Calculated results with some random noise added

approximate HSE06 hybrid DFT run on 4H-SiC [P63mc], Sc on Si's site next to Sc on Si's site finished: trap level E_t − E_v (−/2−) = 1.59 eV